# A fitted model's guesses for materials that may not exist

ML-r2SCAN meta-GGA gives a stack with a mixed oxide of scandium (50%) and tin (50%) between amorphous SiO2 and amorphous HfO2 at a coverage of 3.6×10¹⁴ cations/cm² (remark: a learned potential made the glass; this method failed a lab check; the HfO2 is largely crystalline) a threshold shift of -0.100 V.